# Approximate values from a learned model for materials that may not exist (not first-principles results)

[ML-r2SCAN] Cu in Au at 650 K: Gibbs free energy of grain boundary segregation = -0.15 eV
[ML-r2SCAN with hybrid band edges] amorphous Co2O3 on 4H-SiC (remark: a learned potential made the glass; this method failed a lab check): conduction band offset (barrier for electrons) = -0.16 eV
[ML-r2SCAN] film of Co3Hf on amorphous SiO2 (remark: a learned potential made the glass): work per unit area to separate the interface without relaxation = 1.82 J/m2
[ML-r2SCAN] film of WAg on amorphous ZrO2 (remark: a learned potential made the glass; this method failed a lab check): effective gate work function φm,eff = 3.96 eV
[ML-r2SCAN+rVV10] SrInP (No. 62): predicted band gap = 0.00 eV
[ML-r2SCAN] Ca10V5Ni9P14 (No. 187): formation energy from the elements = -1.03 eV/atom
[ML-r2SCAN] Mg8Cu3In4N5(110) slab (No. 71): electron work function = 3.67 eV
[an ML model of the study of adsorption in HSE06+D4 (starting from r2SCAN's structures)] Zn2OTe(112) slab (No. 115): CO adsorption energy (HSE06+D4) = -0.66 eV
[ML-r2SCAN+rVV10 with HSE06 band edges] orthorhombic AlGaN2(010) [wurtzite (10-10)]/monoclinic Te2O5(001) interface, fit 3: valence band lineup (film measured from the substrate) = 1.08 eV
[ML-r2SCAN] Ca2Zr3O8 (No. 166): predicted band gap = 4.25 eV
[ML-r2SCAN+rVV10] Y(0001)/TaN-ended Ta2N(10−11) (ε-Fe2N type) interface (remark: this method failed a lab check): W_sep = 3.07 J/m2
[ML-DD-RSH-CAM] MgGeP2 (I-42d), Sb on Ge's site (remark: further charges may be stable): (+/0) charge transition level above the VBM = 1.93 eV
[ML-r2SCAN] YZn3 (No. 63): formation energy from the elements = -0.38 eV/atom
[ML-r2SCAN] MgHg2S3(310) slab (No. 36), from the bulk band edges: valence band maximum below the vacuum level = 6.21 eV
[ML-r2SCAN+rVV10] Y3InO6(110) slab (No. 36): valence band maximum below the vacuum level = 5.69 eV
[ML-r2SCAN+rVV10 with HSE06 band edges] tetragonal NbAs(001)/hexagonal AlN(11-20) Schottky contact (remark: this method failed a lab check): n-type Schottky barrier = 2.64 eV
[ML-r2SCAN+rVV10 with HSE06 band edges] cubic CsF(110)/orthorhombic Pb3O4(110) interface: valence band lineup (film measured from the substrate) = -2.24 eV
[ML-r2SCAN] Sr7Y (No. 225): bare plasma frequency ωpl = 2.01 eV
[ML-r2SCAN] Al2O3-SiO2-MgO glass (32.5 mol% Al2O3 and 25.2 mol% MgO, balance SiO2) (remark: a learned potential made the glass): E_form = -3.02 eV/atom
[ML-r2SCAN] LuRh3B (Pm-3m), (221) surface: surface energy γ = 2.42 J/m2
[ML-HSE06+SOC] AlxGa1−xAs (x = 0.75)/Si0.28125Ge0.59375Sn0.125 heterojunction on a (110) GaAs substrate (remark: this method failed a lab check): conduction band lineup (second layer measured from the first layer) = -0.27 eV
[ML-r2SCAN] LaPuCd2Sb2O2 (No. 99): low-frequency dielectric constant = 31.1
[ML-r2SCAN+rVV10] monolayer WSi2N4 contacted by In(001): energy per unit area to separate the interface into unrelaxed slabs = 0.31 J/m2
[ML-r2SCAN] Zn12MoW3N16 (No. 31): low-frequency dielectric constant = 12.5
[ML-RPBE] CsRbCl6 (P2/m), (111) surface: H adsorption energy (RPBE) = 0.34 eV
[ML-HSE06+SOC] GaAs/In0.1875Al0.75Ga0.0625As0.9375Sb0.0625 heterojunction on a (001) GaAs substrate (remark: this method failed a lab check): valence band lineup (first layer measured from the second layer) = 0.20 eV
[ML-HSE06] Ba2CaAl2P4 (No. 12), Ge-for-Al substitution (remark: further charges may be stable): (+/0) charge transition level above the VBM = 0.92 eV
[ML-r2SCAN, quasi-harmonic to first order] Ra2LaMn3Cu13O14 (No. 12): mean linear thermal expansion coefficient at 300 K from r2SCAN = 9.4 ×10⁻⁶ K⁻¹
[ML-r2SCAN] ZnO-SnO2-ZrO2 glass (29 mol% SnO2 and 22 mol% ZrO2, balance ZnO) (remark: a learned potential made the glass): εs = 16.5
[an ML model of a dielectric-dependent hybrid+SOC] BaxPb1−xTiO3 (x = 0.5)/NaTaO3 heterojunction on a (001) NaSbO3 substrate (remark: this method failed a lab check): conduction band lineup (second layer measured from the first layer) = 0.58 eV
[ML-r2SCAN with HSE06 band edges] Si(111)–PdSn4 interface, with Au segregation (remark: this method failed a lab check): n-type Schottky barrier = 0.67 eV
[ML-r2SCAN with HSE06 band edges] CaBi2HfO6 (R3), Cl on O's site, in the growth that favours it most (remark: further charges may be stable): formation energy for EF in the middle of the band gap = 1.71 eV